IrPt3Sn4 (No. 10) by ML-r²SCAN → elastic constant (C66) 79.0 GPa
Y6Pt2S (I4/mmm) by ML-r2SCAN+rVV10 → reflectance (633 nm) 53.1 %
CuLa4O7 (No. 63) by ML-r2SCAN shifted to the HSE06 gap → birefringence at long wavelengths 0.140
Fr2RuO2F4 (C2/m) by ML-r2SCAN shifted to the HSE06 gap → onset of direct absorption at 10 per μm 3.96 eV
CuGePt6 (No. 123) by ML-r²SCAN → mean sound speed 2.11 km/s
Te8H18Si2 (P21/c) by ML-r2SCAN+rVV10 → distance to the next valence band 0.020 eV
Sr4Al7Ga7GeSb (P-4m2) by ML-r²SCAN → least unscreened plasma energy over polarisations 1.28 eV
AsBa2F (No. 38) by ML-r2SCAN+rVV10 → volume 30.4 Å³ per atom